Values estimated by a neural network.

When GeNRe2SbSi (P4/mmm) is calculated with ML-r2SCAN meta-GGA, the Debye velocity is 3.31 km/s.

When C6CoLiN6Rb2 (P21/c) is calculated with ML-r2SCAN meta-GGA, the Debye velocity is 1.99 km/s.

When WCu7 intermetallic (Fm-3m) is calculated with ML-r2SCAN meta-GGA, the Debye velocity is 2.61 km/s.

When IrV5B2 (P-4m2) is calculated with ML-r2SCAN meta-GGA, the Debye velocity is 4.76 km/s.

We ran ML-r2SCAN meta-GGA on C4CuIr4MgSr2 (P4/mmm) and found that its Debye velocity is 2.88 km/s.

We ran ML-r2SCAN meta-GGA on LaSn8 intermetallic (Fmm2) and found that its Debye velocity is 1.76 km/s.

When ScMgPdGa intermetallic (P-6m2) is calculated with ML-r2SCAN meta-GGA, the Debye velocity is 2.87 km/s.

We ran ML-r2SCAN meta-GGA on B4CdSc4Si10V2Zn (P4/mbm) and found that its Debye velocity is 5.39 km/s.

When YPd2Sn intermetallic (P4/mmm) is calculated with ML-r2SCAN meta-GGA, the Debye velocity is 1.93 km/s.

When As4BeGe2Mg (I-4) is calculated with ML-r2SCAN meta-GGA, the Debye velocity is 3.34 km/s.

We ran ML-r2SCAN meta-GGA on Zr12ZnAl3 (P4/mbm) and found that its Debye velocity is 3.34 km/s.

When LaFePdAs2 (lanthanum iron palladium arsenide) (P4/nmm) is calculated with ML-r2SCAN meta-GGA, the Debye velocity is 2.69 km/s.